Estimates, from a fitted model

# ML-estimated coefficient of thermal conductivity [W/(m K)]; ML-estimated mean atomic volume [Å³]; ML-estimated elastic modulus [GPa]; ML-estimated rigidity modulus [GPa]
CeNbP₅O₁₇: 3.04, 14.31, 73, 30
La₄Sr₂NiSe₈S: 0.84, 26.0, 73, 28
Mg₃Ga₂Si₃O₁₂: 3.99, 9.68, 216, 80
CuCr₁.₇₄Sn₀.₂₆S₄: 1.90, 17.44, 93, 37
Rb2KMgCl5: 0.93, 29.3, 25.9, 10
CaGa₂GeSe₆: 0.82, 25.3, 51, 19
HgY₂S₄ (Pnma): 1.76, 24.9, 62, 23
CsIn0.2Sc0.8Se2O6: 1.23, 17.25, 47.6, 19
Cr₃As: 6.4, 12.91, 196, 78
TbI₂ (P3̄m1): 2.61, 36.3, 27.6, 11
CuCeSCl2: 1.01, 22.4, 58, 22
BrH₄H₂BiSe₄: 0.82, 18.49, 20.0, 7.7
K4Se6Pb: 0.59, 31.6, 22.0, 9
ZnPt2Se3: 2.64, 20.1, 84, 32
Sr₀.₅Ta₀.₀₀₁F₂.₅: 1.30, 15.19, 27.8, 10
Li0.84Ag0.16GaSe2: 2.04, 23.0, 50, 19
K₀.₀₂₄Cu₀.₂₇₆TaS₂: 2.82, 18.24, 115, 47
Ca₄LaBi₃O₁₀: 1.21, 16.07, 91, 36
GeC: 536, 11.92, 368, 160
Cu₃NbS₃.₇Se₀.₃: 3.19, 20.4, 64, 26
CrGa₂: 12.1, 14.82, 120, 46
ZnSiSb₂: 12.8, 27.0, 83, 33
Yb₃NbO₇: 1.59, 12.65, 197, 75
CuCr₀.₇₇Sn₁.₂₃S₄: 1.22, 19.26, 82, 32
NaSbO₂: 2.82, 15.88, 51, 20
Pb₀.₉₇Sr₀.₀₃SnO₃: 3.33, 13.72, 173, 70
TePdP: 13.2, 20.3, 94, 35
CuGeAs₂: 16.8, 21.1, 71, 27
SnCl₄: 1.25, 31.7, 11.8, 4.6
RbZn(SO₄)F: 1.29, 14.57, 56, 23
Na₅Cr₂₁Se₂₃: 1.50, 19.76, 53, 21
SBr₄: 0.98, 32.7, 12.5, 4.8